A fitted model's guesses for possibly hypothetical materials (not first-principles results)

We ran ML-r²SCAN on the (331) facet of NaCl-type TbN (remark: 4f levels left out) and found that its ionization potential is 3.17 eV.

We ran ML-r2SCAN+rVV10 on the (115) facet of MgBeTe2 [P-4m2] and found that its ionization potential is 5.73 eV.

We ran ML-r2SCAN+rVV10 on the (210) facet of Rb4SiTeSe3 [Pnma] and found that its ionization potential is 3.65 eV.

We ran ML-r2SCAN+U on the (10-1) facet of Y2TeSeS [C2/m] and found that its ionization potential is 5.64 eV.

We ran ML-r²SCAN on the (01-12) facet of TmLuO3 [R-3] (remark: 4f levels left out) and found that its ionization potential is 4.86 eV.

We ran ML-r²SCAN on the (102) facet of ScY(BO3)2 [P-1] and found that its ionization potential is 6.69 eV.

We ran ML-r²SCAN on the (100) facet of InNbO4 [I41md] and found that its ionization potential is 7.63 eV.

We ran ML-r²SCAN on the (111) facet of Ca3La2Cu8Sn3Se16 [Cmm2] and found that its ionization potential is 4.87 eV.

When the (0001) facet of Ra2Sr3Ta4O15 [P-3m1] is calculated with ML-r²SCAN, the ionization potential is 4.96 eV.

We ran ML-r²SCAN on the (101) facet of Ba5V2B3ClO14 [C2221] and found that its ionization potential is 5.16 eV.

We ran ML-r2SCAN+rVV10 on the (110) facet of BaSi2O5 [P-1] and found that its ionization potential is 6.14 eV.

When the (010) facet of BiIn2S3F3 [Pca21] is calculated with ML-r²SCAN, the ionization potential is 6.79 eV.

When the (110) facet of Bi4O7 [P-1] is calculated with ML-r2SCAN+rVV10, the ionization potential is 5.01 eV.

We ran ML-r²SCAN on the (110) facet of Zr2MgO2S3 [Cmcm] and found that its ionization potential is 6.31 eV.

We ran ML-r2SCAN+rVV10 on the (001) facet of K2CaCeSe4 [P2/m] and found that its ionization potential is 2.89 eV.

When the (0001) facet of ordered K0.5Na0.5Hg3S2 [P-3m1] is calculated with ML-r2SCAN+rVV10, the ionization potential is 4.76 eV.